Surrogate-model predictions

At the ML-estimated r2SCAN+rVV10 level, R3m NiS(10-11) on R-3m NaErS2(10-14) (remark: this method failed a lab check: work of separation) shows an interface separation energy of 0.66 J m-2. At the ML-estimated r2SCAN+rVV10 level, R-3m Ti5Al2C3(0001) on F-43m ZnS(100) (remark: this method failed a lab check: work of separation) shows an interface separation energy of 2.96 J m-2.